| Formula | Space group | Case | Theory | Remark | Result |
|---|---|---|---|---|---|
| ordered W0.75Mo0.25C | No. 42 | neutral C-site vacancy, C-rich | ML-DFT (r2SCAN) | - | E_form 2.48 eV |
| RuZn3/zinc oxide (10-10) Schottky junction | - | - | ML-r²SCAN with HSE06 band edges | this method failed a lab check | Schottky barrier Φn 0.01 eV |
| Gd3Si5/zinc sulfide (001) Schottky junction | - | - | ML-DFT (r2SCAN) | - | interface energy E_int -0.63 J m-2 |
| Na2Y3AgSe6 | No. 12 | - | ML-r²SCAN+rVV10 | - | ΔEf -1.79 eV atom⁻¹ |
| Sc4MgRhAu9 | No. 79 | - | ML-DFT (r2SCAN) | - | ρ(300 K) 17.9 μΩ-cm |
| YMg4ScRu4 | No. 187 | (11-20) surface | ML-RPBE | - | nitrogen adsorption energy calculated with the RPBE functional -1.18 eV |
| amorphous SiO2–Nb2O5–ZrO2 (43.6 mol% SiO2, 21.2 mol% Nb2O5, 35.2 mol% ZrO2) | - | - | ML-DFT (r2SCAN) | a learned potential made the glass | static dielectric constant ε0 12.6 |
| RbNb4Cl11 | No. 51 | - | ML-r²SCAN+rVV10 | - | predicted VBM–CBM gap 0.62 eV |
| aluminum antimonide | No. 216 | - | ML-r²SCAN+rVV10 | without LO-TO splitting | highest-frequency Γ mode without LO–TO splitting 318 1/cm |
| BaLa2Ge2S8 | No. 9 | - | ML-r²SCAN+rVV10 | - | conduction-band effective mass 2.9 mₑ |
| amorphous As26Sb33Te20Se21 (at.%) | - | - | ML-hybrid DFT (HSE06) | a learned potential made the glass | predicted bandgap without tail states 1.43 eV |
| TlGa4N5 | No. 156 | - | ML-DFT (r2SCAN) | - | ΔEf -0.31 eV atom⁻¹ |